S4Sb in #14
functional: ML-DFT-HSE06
predicted band gap: 1.6 eV

Au3In5S12Sc2 in #4
functional: ML-DFT-r2SCAN
predicted band gap: 1.6 eV

breathing pyrochlore Cr4CuGaS8, (100) face, from the bulk band edges
functional: ML-DFT-r2SCAN
ionization potential: 5.7 eV

amorphous Lu0.33Al0.26Hf0.23Sr0.18O1.017N0.339
functional: ML-r²SCAN+rVV10
remark: a learned potential made the glass
density: 7.1 g/cm³

amorphous Ga20As13Se67
functional: ML-r²SCAN+D3
remark: a learned potential made the glass
predicted gap without tail states: 1.5 eV

amorphous Al0.43Ga0.31Te0.26O1.029N0.4
functional: ML-DFT-r2SCAN
remark: a learned potential made the glass
static dielectric constant: 13

Ag3LiZn in #63
functional: ML-DFT-r2SCAN
shear modulus: 24 GPa

Cr2In2O8Ti in #12
functional: ML-DFT-r2SCAN
shear modulus: 67 GPa